## Ba8YGa21Pd2Ru7 (space group C2/m)
ML-DFT-r2SCAN results
predicted bandgap: 0.0 eV

## WCu3In3Se9 (space group P-1)
ML-r²SCAN+rVV10 results
predicted bandgap: 0.3 eV

## In3LiTe5 (space group R3)
ML-r²SCAN+rVV10 results
predicted bandgap: 1.4 eV

## TiGaLaZnO6 (space group Pc)
ML-DFT-r2SCAN results
predicted bandgap: 3.5 eV

## Ca2NiNb2O8 (space group C2/c)
ML-r²SCAN+U+rVV10 results
predicted bandgap: 3.6 eV

## NiBi4S3 (space group P6_3/mmc)
ML-DFT-r2SCAN results
predicted bandgap: 0.0 eV

## Na15Mg4Al7Sn4O30 (space group C2)
ML-DFT-r2SCAN results
predicted bandgap: 4.2 eV

## TaGa4Te6Mo3 (space group P-3)
ML-r²SCAN+rVV10 results
predicted bandgap: 0.0 eV